Estimated by a model fitted to DFT

According to surrogate r2SCAN+rVV10, monoclinic BiS₂ (110) with a L12 TmIn₃ (110) overlayer (remark: this method failed a lab check: work of separation) has a W_sep of 1.65 J m-2.
According to surrogate r2SCAN+rVV10, body-centered cubic Li (110) with a tetragonal YSi₂ (001) overlayer has a W_sep of 2.1 J m-2.
At the surrogate r2SCAN+rVV10 level, cubic Cs₂TeCl₆ (110) with a face-centered cubic Pt (111) overlayer (remark: this method failed a lab check: work of separation) shows a W_sep of 0.55 J m-2.
At the surrogate r2SCAN+rVV10 level, orthorhombic PdF₄ (100) with a body-centered cubic Nb (110) overlayer (remark: this method failed a lab check: work of separation) shows a W_sep of 7.1 J m-2.